At the ML-r2SCAN level, a CaMn/amorphous HfO$_2$ stack (remark: a learned potential made the glass) shows an unrelaxed work of separation of 2.76 J/m2.
According to ML-r2SCAN, a film of PdBi$_2$ on GaAs(100) has an areal energy density of the interface of 0.74 J/m2.
According to ML-r2SCAN, InP$_3$N$_6$ (P2$_1$/c) has a hole eff. mass of 2.58 m0.
At the ML-HSE06 level, a S vacancy in Be$_2$GeS$_4$ (Pnma) (remark: further charges may be stable) shows a trap level E$_t$ − E$_v$ (+/0) of 0.91 eV.
According to an ML model of a dielectric-dependent hybrid + SOC, the Ca$_{0.5}$Sr$_{0.5}$HfO$_3$/KTaO$_3$ interface, pseudomorphic on KNbO$_3$(001) (remark: this method failed a lab check) has an electron barrier from the first layer into the second layer of -2.47 eV.
According to ML-HSE06 + SOC, the Al$_{0.25}$Ga$_{0.75}$As$_{0.875}$Sb$_{0.125}$/Ga$_{0.8125}$Al$_{0.1875}$As interface, pseudomorphic on GaAs(001) (remark: this method failed a lab check) has an electron barrier from the first layer into the second layer of -0.06 eV.
According to ML-r2SCAN on a learned potential's paths, W diffusion via vacancies in ditungsten nitride (P$\bar{3}$1m) (path: the easiest) has an activation energy for migration of 2.73 eV.
At the ML-r2SCAN level, Mg$_3$Al$_2$In$_4$Cu$_6$S$_{15}$ (P6$_3$mc) shows a predicted bandgap of 0.64 eV.
According to ML-r2SCAN+rVV10 with HSE06 band edges, P4bm Ba$_2$TiSi$_2$O$_8$(100)/Cmc2$_1$ Si$_2$N$_2$O(110) has a hole barrier from the film into the substrate of -1.41 eV.
According to ML-HSE06, ordered Mg$_{0.2}$Zn$_{0.8}$S (P3m1) has an electronic dielectric constant of 4.83.
At the ML-r2SCAN with HSE06 band edges level, N vacancy in (NH4)2HPO3·H2O (P21/c) (remark: further charges may be stable) shows a trap level E$_t$ − E$_v$ (+/0) of 2.96 eV.
At the ML-r2SCAN with HSE06 band edges level, a film of ScIr$_2$ on 4H-SiC(0001) (remark: this method failed a lab check) shows a Schottky barrier Φ$_n$ of 1.40 eV.
According to ML-r2SCAN+rVV10 with HSE06 band edges, Li incorporated on the Hg sublattice in Mg$_2$HgO$_3$ (Pmmn) (defect formation energy minimized over growth conditions) (remark: further charges may be stable) has an E$_{form}$ (E$_F$ at midgap) of 0.55 eV.
At the ML-r2SCAN+rVV10 level, Cs4Mn2Sn11 (P-1) shows a m$_e$* of 1.56 m0.
According to ML-r2SCAN, barium metavanadate (P2$_1$/c) has a formation enthalpy of -2.83 eV per atom.
At the ML-r2SCAN+rVV10 level, the C2/c Li$_3$TaO$_4$(001)/P6$_3$/mmc Al$_5$C$_3$N(0001) interface (remark: this method failed a lab check) shows an ideal work of separation (W$_{sep}$) of 1.24 J/m2.
At the ML-r2SCAN+rVV10 level, the TiN(001)/HfSi(111) (FeB structure) interface (remark: this method failed a lab check) shows a separation work of 1.84 J/m2.
According to ML-r2SCAN+rVV10, non-crystalline Si$_{0.33}$N$_{0.27}$O$_{0.1}$H$_{0.3}$ (mass density 2.686 g cm⁻³) (remark: a learned potential made the glass) has a Young modulus of 151 GPa.
At the ML-r2SCAN level, the (001) surface of SrNb2O6 (P21/c) (from the bulk band edges) shows an ionization potential (IP) of 6.98 eV.
According to ML-r2SCAN, a crystalline Sc$_3$MoN$_4$/amorphous HfSiO$_4$ stack (remark: a learned potential made the glass; this method failed a lab check) has an effective metal work function of 3.86 eV.
At the ML-HSE06 level, N incorporated on the Te sublattice in BiScTe$_3$ (R3m) (remark: further charges may be stable) shows a trap level E$_t$ − E$_v$ (0/-) of 0.02 eV.
According to ML-r2SCAN, SrNiIn$_2$ (P6mm) has a bare plasma frequency ω$_{pl}$ of 4.17 eV.
According to ML-r2SCAN+rVV10 with HSE06 band edges, Pa$\bar{3}$ RuS$_2$(100)/P6$_3$/mmc MoTe$_2$(0001) has a hole barrier from the film into the substrate of -0.66 eV.
At the ML model of a learned potential level, amorphous Si18As20S62 shows a volumetric mass density of 2.19 g/cc.